Compound	Symmetry	System	Functional	Remark	Result
rhombohedral Be6CrMn2Nb4	R-3m, No. 166	-	ML-r2SCAN meta-GGA	-	B_0 140 GPa
monoclinic BGdO7Ru2	P2_1/c, No. 14	-	ML-HSE06 hybrid DFT	-	estimated band-gap energy 1.7 eV
tetragonal MgPb3S4	I4/mmm, No. 139	-	ML-r2SCAN meta-GGA	without LO-TO splitting	maximum zone-center phonon frequency (no LO-TO splitting) 221 1/cm
titanium (11-20)–1L-α-In2Se3 (tetrahedral indium down) interface	-	-	ML-r²SCAN+rVV10 with HSE06 band edges	this method failed a lab check	n-type SBH 0.4 eV
(210)-oriented orthorhombic O3YYb surface	Pnma, No. 62	-	ML-r2SCAN meta-GGA	-	valence band maximum below the vacuum level 5.3 eV
monoclinic AsO4Zr	C2/m, No. 12	-	ML-HSE06, on the structure from r²SCAN+U	-	electronic part of the relative permittivity (ε_el) 3.4
palladium (001) in contact with silicon carbide (110) (zinc blende type)	-	-	ML-r²SCAN+rVV10 with HSE06 band edges	-	n-type SBH 0.9 eV
rhombohedral INbTe3W	R-3m, No. 166	-	ML-r²SCAN+rVV10	-	modulus of rigidity (G) 23 GPa
tetragonal AlFe4IrY	P4/mmm, No. 123	-	ML-r2SCAN meta-GGA	-	unscreened plasma frequency 3.5 eV
amorphous W0.54Si0.46O2.54	-	-	ML-r²SCAN with HSE06's shift	a learned potential made the glass; this method failed a lab check	estimated Tauc gap energy E_T 4.3 eV
tetragonal Cl5Li2Mn	I4mm, No. 107	-	ML-r²SCAN+U+rVV10	-	hole effective mass m_p* 2.1 mₑ
AlFe6Sb12Rh5	P6/mmm	-	ML-r2SCAN meta-GGA	-	estimated band-gap energy 0.0 eV
monoclinic Rb2Se4SrZn2	C2/m, No. 12	-	ML-r²SCAN+rVV10	-	formation energy -1.4 eV per atom
(201)-oriented monoclinic Rb2Se5 surface	C2/m, No. 12	-	ML-r2SCAN meta-GGA	-	valence band maximum below the vacuum level 4.3 eV
Mg16Cd7GeSe8Te16	Pm	-	ML-HSEsol	-	estimated band-gap energy 1.8 eV
Sr2PtHfO6	C2/m	at 300 K	ML-r2SCAN meta-GGA	-	κ_L (isotopically pure) 4 W m-1 K-1
LaY0.75Al0.25O3–Ba0.5Pb0.5Hf0.75Ti0.25O3 heterointerface on a (001) La0.5Bi0.5InO3 substrate	-	-	an ML model of a dielectric-dependent hybrid with spin–orbit coupling	this method failed a lab check	band offset CBM(Ba0.5Pb0.5Hf0.75Ti0.25O3) − CBM(LaAl0.25Y0.75O3) -2.4 eV
Pm-3m YMg(100) on P63/mmc Mg3BN3(10-12)	-	-	ML-r²SCAN+rVV10 with HSE06 band edges	this method failed a lab check	n-type SBH 0.2 eV
monoclinic Al2S4Zn	Cc, No. 9	-	ML-r2SCAN meta-GGA	without LO-TO splitting	maximum zone-center phonon frequency (no LO-TO splitting) 487 1/cm
lanthanum scandate–lead zirconate heterointerface on a (001) SrZr0.25Sn0.75O3 substrate	-	-	an ML model of a dielectric-dependent hybrid with spin–orbit coupling	this method failed a lab check	band offset VBM(LaScO3) − VBM(PbZrO3) -0.8 eV
(110)-oriented orthorhombic Ag3AsS4 surface	Pmn2_1, No. 31	from the bulk band edges	ML-r2SCAN meta-GGA	-	valence band maximum below the vacuum level 5.7 eV
(10-10)-oriented hexagonal C2CdHf2Sc surface	P6_3/mmc, No. 194	-	ML-r2SCAN meta-GGA	-	work function Φ 3.6 eV
monoclinic Co2Cu3LiS8Sn2	Pc, No. 7	-	ML-r²SCAN and r²SCAN+rVV10	-	electronic part of the relative permittivity (ε_el) 9
LaAl0.75Sc0.25O3/PbTiO3 on LaAlO3(001)	-	-	an ML model of a dielectric-dependent hybrid with spin–orbit coupling	this method failed a lab check	band offset VBM(LaAl0.75Sc0.25O3) − VBM(PbTiO3) -1.3 eV
Al3Sc(111) on SrO(001) (rock salt structure)	-	-	ML-r²SCAN+rVV10	this method failed a lab check	ideal work of separation 0.9 J/m²
sodium tantalate–lanthanum indate heterointerface on a (001) SrSn0.5Ti0.5O3 substrate	-	-	an ML model of a dielectric-dependent hybrid with spin–orbit coupling	this method failed a lab check	band offset VBM(NaTaO3) − VBM(LaInO3) -0.4 eV
CdHgBi4Sb4O18	C2/c	(20-1) surface	ML-r2SCAN meta-GGA	-	CO adsorption energy using the regularized-restored SCAN (r²SCAN) functional -0.7 eV
AgLa(CO3)2	C2/c	-	ML-G0W0 with spin-orbit coupling	-	estimated band-gap energy 6.2 eV
Co10SnB3	Fm-3m	-	ML-r2SCAN meta-GGA	-	estimated band-gap energy 0.0 eV
amorphous Al0.35Sr0.33Ta0.32O1.66	-	-	an ML model of a learned potential	-	ρ 5.3 g/cc
lanthanum monotelluride (100) [Fm-3m] contact to Y3TaO7 (110) [C222_1]	-	-	ML-r²SCAN+rVV10 with HSE06 band edges	this method failed a lab check	n-type SBH 0.5 eV
KNbO3/KTa0.5Nb0.5O3 on SrSnO3(001)	-	-	an ML model of a dielectric-dependent hybrid with spin–orbit coupling	this method failed a lab check	band offset VBM(KNbO3) − VBM(KTa0.5Nb0.5O3) 0.1 eV